ML estimates for possibly hypothetical materials.

Crystal & Symmetry & Method & Strongest infrared line [cm-1] \\
\hline
K2Li4Ti18S39 & C2/m, monoclinic & ML-DFT (r2SCAN) & 172 \\
MnVWO6 & P42nm & ML-r2SCAN+U and HSE06 & 406 \\
Ra3Mg6P2O9 & P21/c, monoclinic & ML-PBEsol+U & 639 \\
Sr2P7Br & P21/m, monoclinic & ML-r2SCAN+rVV10 and r2SCAN & 232 \\
Al3AsO3 & Cm, monoclinic & ML-DFT (r2SCAN) & 680 \\
La2WO6 & I41/acd, tetragonal & ML-DFT (r2SCAN) & 593 \\
Rb3OCl & P63/mmc, hexagonal & ML-r2SCAN+rVV10 and r2SCAN & 219 \\
Au7GeTcSb7F48 & P1 & ML-r2SCAN+rVV10 and r2SCAN & 548 \\
LiMnInF6 & P321 & ML-r2SCAN+U and HSE06 & 393 \\
BaIn2Si2Pb3O7F8 & Cm, monoclinic & ML-DFT (r2SCAN) & 863 \\
Gd3Sc13O24 & P1 & ML-r2SCAN and HSE06 & 355 \\
TlGe6HS9O & C2/m, monoclinic & ML-DFT (r2SCAN) & 976 \\
CaAgInF6 & P42nm & ML-DFT (r2SCAN) & 409 \\
SrFeAsF & P4/nmm, tetragonal & ML-r2SCAN and PBEsol+U & 240 \\
Sr3MgGeN4 & Pm, monoclinic & ML-DFT (r2SCAN) & 464 \\
BaPt2Se3 & P41212, tetragonal & ML-DFT (r2SCAN) & 223 \\
magnesium stannide & Fm-3m, cubic & ML-DFT (r2SCAN) & 196 \\
MgHg3O4 & C2/m, monoclinic & ML-r2SCAN+rVV10 and r2SCAN & 524 \\
Ag2MnF6 & P42/mnm, tetragonal & ML-DFT (r2SCAN) & 551 \\
La2CoGaO6 & R-3, rhombohedral & ML-r2SCAN+U & 469 \\
monoclinic dysprosium niobate & - & ML-DFT (r2SCAN) & 622 \\
Nd2SO4 & Pnma & ML-DFT (r2SCAN) & 575 \\
BeZn28Ni7O36 & Cm, monoclinic & ML-DFT (r2SCAN) & 418 \\
boron arsenate & P1, triclinic & ML-DFT (r2SCAN) & 927 \\
Cs3SrCl5 & Pnma & ML-r2SCAN+rVV10 and r2SCAN & 174 \\
kolbeckite (ScPO4·2H2O) & - & ML-r2SCAN and HSE06 & 3130 \\
Sr2ZnNP & Cmc21, orthorhombic & ML-r2SCAN+rVV10 and r2SCAN & 400 \\
Na3CeSb2 & P-3m1, trigonal & ML-r2SCAN and HSE06 & 121 \\
silver cyanate & C2/c, monoclinic & ML-DFT (r2SCAN) & 2328 \\
Ba4Nd2Cu2O9 & P-4n2, tetragonal & ML-DFT (r2SCAN) & 285 \\
Ag3SbS4 & Pmn21, orthorhombic & ML-DFT (r2SCAN) & 332 \\
Pb5SeS4 & P3m1, trigonal & ML-DFT (r2SCAN) & 60 \\